Estimates for ideal, clean interfaces

compound, theory, remark, result
orthorhombic Ag3Sn (001) covered by tetragonal MoB (001), surrogate r2SCAN+rVV10, -, ideal work of separation (W_sep) 2.09 J/m^2
V(110) on Ta2C(0001) (anti-CdI2 structure), surrogate r2SCAN+rVV10, "this method has passed no lab check, and failed one on pairs that react", separation work 5.55 J/m^2